Estimates, from a fitted model

Columns: ML-estimated thermal conductivity [W/(m K)]; ML-estimated T_m [K]; ML-estimated formation enthalpy [eV/atom]; ML-estimated θ_D [K]; ML-estimated volume per atom [Å³]
Ba3Ir2O7 is 2.26 1730 -2.07 300 15.3
Y3CoSb3Ru4 is 3.57 1671 -0.65 291 19.0
RbLiSe is 1.58 1109 -1.38 225 27
EuFPbYS3 is 1.08 1585 -2.28 247 23
Ti0.03Nb0.97B is 73 3250 -0.83 750 11.4
Fe2SiO5 is 7.5 1657 -2.21 602 10.8
RbBiTi2O6 is 1.59 1387 -2.63 378 13.2
MnMg2Si2Fe is 3.12 1315 -0.27 485 14.7